These calculated values have been blurred a little, so none is exact

crystal  space group  system  functional  complex binding energy (positive if bound) for (Sc_Hf–Sc_Hf)′′ formed from Sc_Hf′ + Sc_Hf′ [eV]
monoclinic HfO₂  No. 14  complex of scandium at the hafnium position and scandium at the hafnium position  approximate HSE  -0.03